compound	symmetry	theory	shear elastic modulus [GPa]
tetragonal Pd2SiSe4	I4/m	ML-DFT (r2SCAN)	15.8